These calculated values have been blurred a little, so none is exact.

Here the transition level below conduction band (-1/-2) for N on the O site paired with Mg on the In site in bixbyite In₂O₃ (remark: at or just beyond a band edge in HSE06) is given by approximate HSE as 0.04 eV.
What does approximate HSE give for the transition level below conduction band (0/-1) of Li on the Ga site paired with Li on the Ga site in beta-Ga₂O₃ (C2/m, No. 12)? about 1.77 eV.
Result for O on S's site next to a vacancy of Mo in 2H-MoS2 (P63/mmc), approximate HSE level, transition level below conduction band (-1/-2): about 0.52 eV.
The table lists the approximate PBE0 transition level below conduction band (-2/-3) for Ca on Hf's site next to a vacancy of O in monoclinic HfO2 (P21/c) (remark: at or just beyond a band edge in HSE06) as 0.11 eV.
The table lists the approximate HSE transition level below conduction band (-1/-3) for Sn on the Hf site paired with Al on the Hf site in monoclinic HfO₂ as 1.75 eV.
With approximate HSE, the transition level below conduction band (+2/+1) for interstitial Na paired with C on the Si site in low quartz (SiO₂) (remark: C_Si–Na_i can rearrange into a lower defect) is 7.4 eV.
